Machine-learning estimates, not calculations

Crystal  Symmetry  Case  Functional  Result
4H-SiC  P63mc  P occupying one C site with N at a site normally held by Si as its nearest neighbour  ML-estimated HSE06  binding energy in the neutral charge state 2.72 eV
crystalline InGaZnO4, with Ga and Zn ordered in rows  -  substitutional Fe on the In site next to the Fe_Ga substitutional defect  ML-HSE06  pair binding energy at total charge +1 0.17 eV